Machine-learning estimates, not calculations

Calculations on the first-neighbour pair formed by the Mn_Cd substitutional defect and one As atom in place of a host Te atom in zinc-blende CdTe with ML-predicted HSE06 yield an energy lowering upon pairing, As_Te(0) + Mn_Cd(+1) → As_Te–Mn_Cd(+1) of 0.44 eV.
With surrogate HSE06, we obtain for In on C's site next to P on C's site in 4H-SiC a binding energy (positive if they attract) (In_C(-1) + P_C(+1) → In_C–P_C(0)) of 0.25 eV.
With ML-estimated HSE06, we obtain for Ag at a site normally held by Ge and Sb substituting for Si side by side in SiGe, ordered as zinc blende (the real alloy is random) (remark: shallow levels aren't counted) a +1/0 thermodynamic level below the CBM of 1.01 eV.
Calculations on zirconium migration by the interstitial mechanism in BeO (space group P63mc) (wurtzite, charge +2) with estimated HSE06 yield a long-range migration barrier of 1.67 eV.